# Properties predicted by machine learning for materials that may not exist (not first-principles results)

We ran ML-r²SCAN on AlGaAs₂ (001) covered by ScPd₂Ga and found that its interface energy is 0.55 J/m².
When GaN (101̄0) covered by TaC is calculated with ML-r²SCAN, the interface energy is 1.53 J/m².
When Rh2Si on SiGe(110) is calculated with ML-r²SCAN, the interface energy is 0.34 J/m².
When 4H-SiC (0001̄) covered by Mg₂Cu is calculated with ML-r²SCAN, the interface energy is 1.43 J/m².
We ran ML-r²SCAN on Ge (111) covered by TiNi₂Ga and found that its interface energy is 0.49 J/m².
We ran ML-r²SCAN on ZrBi on β-Ga2O3(100) and found that its interface energy is -2.74 J/m².
When Sc5Si3 on CdTe(110) is calculated with ML-r²SCAN, the interface energy is -0.13 J/m².
We ran ML-r²SCAN on AlN (0001) covered by Y₃Au₂ and found that its interface energy is 1.23 J/m².
When Si (111) covered by ScAg₄, with La segregated at the interface is calculated with ML-r²SCAN, the interface energy is 0.10 J/m².
We ran ML-r²SCAN on YSi on BeTe(001) and found that its interface energy is -0.27 J/m².
We ran ML-r²SCAN on Au5Sn on diamond(111) and found that its interface energy is 3.56 J/m².
We ran ML-r²SCAN on GaP (110) covered by V₂Ga₅ and found that its interface energy is 1.12 J/m².
We ran ML-r²SCAN on 4H-SiC (0001̄) covered by ErAu and found that its interface energy is 1.49 J/m².
We ran ML-r²SCAN on VCoSi on ZnSe(001) and found that its interface energy is 1.81 J/m².
We ran ML-r²SCAN on c-BN (110) covered by Na and found that its interface energy is 3.06 J/m².
We ran ML-r²SCAN on Ge (001) covered by ZrCr₂ and found that its interface energy is -0.11 J/m².
When Au3Zn on AlN(000-1) is calculated with ML-r²SCAN, the interface energy is 1.43 J/m².
When YRh2 on AlGaSb2(001) is calculated with ML-r²SCAN, the interface energy is 0.15 J/m².
We ran ML-r²SCAN on VNi2 on InGaAs2(001) and found that its interface energy is 0.90 J/m².
We ran ML-r²SCAN on InP (110) covered by LaOs₂ and found that its interface energy is -1.31 J/m².
When β-Ga₂O₃ (001) covered by MoN is calculated with ML-r²SCAN, the interface energy is -2.15 J/m².
We ran ML-r²SCAN on InGaP₂ (001) covered by Ti₃Rh₅ and found that its interface energy is 0.40 J/m².
We ran ML-r²SCAN on O-terminated diamond (001) covered by ScPt₃ and found that its interface energy is -2.36 J/m².
We ran ML-r²SCAN on CdZnTe₂ (110) covered by HfB₂ and found that its interface energy is 1.95 J/m².